Machine-learning estimates for real and hypothetical materials:

MgGe2O5 (P-1), B on Ge's site, in the growth that favours it most by ML-r2SCAN with HSE06 band edges (remark: further charges may be stable) -> formation energy with Fermi level at valence band top (charge -1) 3.80 eV
silver zinc phosphate (P2₁/c, No. 14), F substitutional on O, in the growth that favours it most by ML-r2SCAN with HSE06 band edges (remark: further charges may be stable) -> formation energy with Fermi level at valence band top (charge -1) 4.96 eV
Lu2MoO6 (P212121), Re on Mo's site, in the growth that favours it most by ML-r2SCAN with HSE06 band edges (remark: further charges may be stable) -> formation energy with Fermi level at valence band top (charge -1) 4.64 eV
ordered Hg₀.₅Zn₀.₅S (P-4m2, No. 115), N substitutional on S, in the growth that favours it most by ML-r2SCAN with HSE06 band edges (remark: further charges may be stable) -> formation energy with Fermi level at valence band top (charge -1) 4.47 eV
eulytine-type BGO, Ge vacancy defect, in the growth that favours it most by ML-r2SCAN with HSE06 band edges (remark: further charges may be stable) -> formation energy with Fermi level at valence band top (charge -1) 6.47 eV
MgSrSbF (P4/nmm, No. 129), Sc substitutional on Mg, in the growth that favours it most by ML-r2SCAN with HSE06 band edges (remark: further charges may be stable) -> formation energy with Fermi level at valence band top (charge -1) 2.91 eV
tilasite (CaMgAsO₄F), Pt substitutional on O, in the growth that favours it most by ML-r2SCAN with HSE06 band edges (remark: further charges may be stable) -> formation energy with Fermi level at valence band top (charge -1) 7.95 eV
ZnLaAsO (P4/nmm, No. 129), H interstitial, in the growth that favours it most by ML-r2SCAN with HSE06 band edges (remark: further charges may be stable) -> formation energy with Fermi level at valence band top (charge -1) 2.85 eV
Cd3SiO5 (P4/nmm), F on O's site, in the growth that favours it most by ML-r2SCAN with HSE06 band edges (remark: further charges may be stable) -> formation energy with Fermi level at valence band top (charge -1) 3.87 eV
BaZnAlO₃F (P-6, No. 174), Cl substitutional on O, in the growth that favours it most by ML-r2SCAN with HSE06 band edges (remark: further charges may be stable) -> formation energy with Fermi level at valence band top (charge -1) 8.81 eV
SnPdSe (P2₁/c, No. 14), O substitutional on Se, in the growth that favours it most by ML-r2SCAN with HSE06 band edges (remark: further charges may be stable) -> formation energy with Fermi level at valence band top (charge -1) 2.36 eV
InGa2P3 (Cc), In vacancy, in the growth that favours it most by ML-r2SCAN with HSE06 band edges (remark: further charges may be stable) -> formation energy with Fermi level at valence band top (charge -1) 4.26 eV
CdInSbS (R3m), S vacancy, in the growth that favours it most by ML-r2SCAN+rVV10 with HSE06 band edges (remark: further charges may be stable) -> formation energy with Fermi level at valence band top (charge -1) 2.03 eV
TbPO4 (I41/amd), Zr on Tb's site, in the growth that favours it most by ML-r2SCAN with HSE06 band edges (remark: further charges may be stable) -> formation energy with Fermi level at valence band top (charge -1) 8.97 eV
ZnCaSe2 (I-42d), H on Se's site, in the growth that favours it most by ML-r2SCAN with HSE06 band edges (remark: further charges may be stable) -> formation energy with Fermi level at valence band top (charge -1) 3.59 eV
Ag2Al2O3S (C2), interstitial H, in the growth that favours it most by ML-r2SCAN+rVV10 with HSE06 band edges (remark: further charges may be stable) -> formation energy with Fermi level at valence band top (charge -1) 4.47 eV
Al₂Mg₂Te₅ (P-3m1, No. 164), F substitutional on Te, in the growth that favours it most by ML-r2SCAN+rVV10 with HSE06 band edges (remark: further charges may be stable) -> formation energy with Fermi level at valence band top (charge -1) 2.71 eV
PaErO₄ (I4₁/a, No. 88), interstitial O, in the growth that favours it most by ML-r2SCAN with HSE06 band edges (remark: further charges may be stable) -> formation energy with Fermi level at valence band top (charge -1) 4.69 eV
B1 aluminum nitride, Si substitutional on Al, in the growth that favours it most by ML-r2SCAN with HSE06 band edges (remark: further charges may be stable) -> formation energy with Fermi level at valence band top (charge -1) 9.68 eV
Cs4La3YO8 (R-3m), V on Y's site, in the growth that favours it most by ML-r2SCAN with HSE06 band edges (remark: further charges may be stable) -> formation energy with Fermi level at valence band top (charge -1) 5.03 eV
Ba2In2Te3 (R-3m), Ba vacancy, in the growth that favours it most by ML-r2SCAN with HSE06 band edges (remark: further charges may be stable) -> formation energy with Fermi level at valence band top (charge -1) 1.11 eV
HfO2 (P21/c), Gd on Hf's site, in the growth that favours it most by ML-r2SCAN with HSE06 band edges (remark: further charges may be stable) -> formation energy with Fermi level at valence band top (charge -1) 2.56 eV
Sb₂TeSe₂ (R3m, No. 160), B substitutional on Te, in the growth that favours it most by ML-r2SCAN+rVV10 with HSE06 band edges (remark: further charges may be stable) -> formation energy with Fermi level at valence band top (charge -1) 2.15 eV
GaAg₂BS₄ (I-4, No. 82), S-on-Ga antisite, in the growth that favours it most by ML-r2SCAN with HSE06 band edges (remark: further charges may be stable) -> formation energy with Fermi level at valence band top (charge -1) 3.18 eV
ordered BeTe₀.₂₅Se₀.₇₅ (P3m1, No. 156), H interstitial, in the growth that favours it most by ML-r2SCAN with HSE06 band edges (remark: further charges may be stable) -> formation energy with Fermi level at valence band top (charge -1) 2.76 eV
UCe₂S₅ (Pnma, No. 62), S vacancy defect, in the growth that favours it most by ML-r2SCAN with HSE06 band edges (remark: further charges may be stable) -> formation energy with Fermi level at valence band top (charge -1) 3.51 eV
Ag₅CsTe₃ (P4₂/mnm, No. 136), H interstitial, in the growth that favours it most by ML-r2SCAN+rVV10 with HSE06 band edges (remark: further charges may be stable) -> formation energy with Fermi level at valence band top (charge -1) 2.39 eV
AgCd2GaS4 (I-42m), interstitial H, in the growth that favours it most by ML-r2SCAN with HSE06 band edges (remark: further charges may be stable) -> formation energy with Fermi level at valence band top (charge -1) 4.01 eV
In₂Bi₄S₉ (P-3c1, No. 165), H interstitial, in the growth that favours it most by ML-r2SCAN+rVV10 with HSE06 band edges (remark: further charges may be stable) -> formation energy with Fermi level at valence band top (charge -1) 2.37 eV
Al₂InP₃ (Cc, No. 9), vanadium substitutional on In, in the growth that favours it most by ML-r2SCAN with HSE06 band edges (remark: further charges may be stable) -> formation energy with Fermi level at valence band top (charge -1) 3.50 eV
HgCu₂GeS₄ (Pmn2₁, No. 31), Li substitutional on Hg, in the growth that favours it most by ML-r2SCAN with HSE06 band edges (remark: further charges may be stable) -> formation energy with Fermi level at valence band top (charge -1) 0.74 eV
calcium acetylide (I4/mmm, No. 139), H interstitial, in the growth that favours it most by ML-r2SCAN with HSE06 band edges (remark: further charges may be stable) -> formation energy with Fermi level at valence band top (charge -1) 4.30 eV